Q: What does ML-r²SCAN+rVV10 give for amorphous 50TiO2–26SnO2–24ZrO2 (mol%) (remark: a learned potential made the glass)?
A: The Young's modulus of elasticity is 127 GPa.

Q: What does ML-r2SCAN meta-GGA give for MgBa2B6O12 (R-3)?
A: The hole effective mass mp* is 4 m₀.

Task: estimate the ML-r2SCAN meta-GGA result for NbTi3Cu3O12 (R-3).
Answer: estimated band-gap energy 0.0 eV

Q: What does ML-r2SCAN meta-GGA give for TaZn4O5 (I4/m)?
A: The G is 53 GPa.

Task: estimate the ML-r²SCAN+rVV10 result for B2 TiTc(100)/orthorhombic SrRuO3(100) (remark: this method failed a lab check).
Answer: work of separation 4.6 J/m^2

Q: What does ML-HSE06 hybrid DFT give for the sulfur vacancy (VS) in Te3S5 (P-1) (remark: further charges may be stable)?
A: The (−/0) CTL above the VBM is 1.0 eV.

Task: estimate the ML-r²SCAN+rVV10 with HSE06 band edges result for the orthorhombic TaVO5(100)/tetragonal BiOI(001) interface, coincidence cell 2.
Answer: VBM of TaVO5 relative to BiOI -2.3 eV

Task: estimate the ML-r²SCAN with HSE06 band edges result for F on Ba's site in Ba2Ge (Pnma) (remark: further charges may be stable).
Answer: (0/+) CTL above the VBM 0.1 eV

Q: What does ML-PBEsol + SOC give for Zr6Sm10Yb5La4 (I4/mmm)?
A: The ρ(300 K) is 145 μΩ cm.

Task: estimate the ML-r²SCANh result for Mg3Nb2O8 (I4/m).
Answer: high-frequency dielectric constant 3.4

Task: estimate the ML-DFT-LDA result for dititanium carbide (Pbcn).
Answer: estimated band-gap energy 0.0 eV

Q: What does ML-r2SCAN meta-GGA give for the crystalline Ir3SnC4/amorphous ZrO2 interface, with 4.5 O/nm² at the interface (remark: a learned potential made the glass)?
A: The unrelaxed W_sep is 3.0 J/m^2.